Surrogate-model predictions (not simulated directly).

CoAl on InGaP2(001); ML-r²SCAN; areal energy density of the interface 1.13 J/m^2
NiMnIn2O6(111) (space group P21/c, no. 14); ML-r²SCAN; ionization potential 6.27 eV
Cu3GeTe2S2 (space group Fmm2, no. 42); ML-r²SCAN; formation energy -0.21 eV/atom
Pb2Sn3O8(100) (space group C2/m, no. 12); ML-r²SCAN+U; ionization potential 5.34 eV